# Learned estimates of DFT results for possibly hypothetical materials (not calculations)

Y3BeAlSe7 (space group P63), Si on Al's site, in the growth that favours it most by ML-r²SCAN with HSE06 band edges (remark: further charges may be stable) → E$_{form}$ (E$_{F}$ at midgap) 0.45 eV